Machine-learning estimates, not calculations

diamond cubic Si in Fd-3m, F on Si's site next to Sn on Si's site | estimated hybrid DFT (HSE06) | binding energy (positive if they attract) (F_Si(+3) + Sn_Si(0) → F_Si–Sn_Si(+3)): 0.67 eV
ZnTe in F-43m, Ta on the Zn site adjacent to Sn on the Zn site (TaZn–SnZn) | ML-estimated hybrid DFT (HSE06) (remark: shallow levels aren't counted) | transition level above valence band (+1/0): 1.71 eV
monoclinic HfO2 in P21/c, Nb on Hf's site next to Te on O's site | ML-hybrid DFT (HSE06) | binding energy (positive if they attract) (Nb_Hf(+1) + Te_O(+2) → Nb_Hf–Te_O(+3)): 0.01 eV
sapphire (Al2O3), F interstitial adjacent to In on the Al site (F_i–In_Al) | ML-predicted hybrid DFT (HSE06) | binding energy (positive if they attract) (In_Al(0) + F_i(-1) → In_Al–F_i(-1)): 0.35 eV